Neural-network predictions for possibly hypothetical materials.

crystal  space group  functional  remark  result
C2/m CuAl(10-1) on Pnma NdBO3(101)  -  ML-r2SCAN+rVV10  this method failed a lab check  interfacial work of separation 1.2 J/m2
Sr7Mg7MoS7O9  P-4  ML-r²SCAN  -  effective hole mass 12 m0
BaZrO3(100) [Pm-3m] on a Lu2O3(110) [Ia-3] substrate  -  ML-r2SCAN+rVV10  this method failed a lab check  interfacial work of separation 2.2 J/m2
C26H32N10InSe2  P-1  ML-r2SCAN+rVV10  -  formation energy 0.0 eV atom⁻¹